Estimated by a model fitted to DFT

Q: What does ML-predicted DFT-HSE06 give for a defect pair of Hf-site Ti and Hf-site Nb (Ti_Hf–Nb_Hf) in monoclinic HfO2 (#14) (remark: shallow levels aren't counted)?
A: The (+2/+1) double donor level above the valence band is 0.13 eV.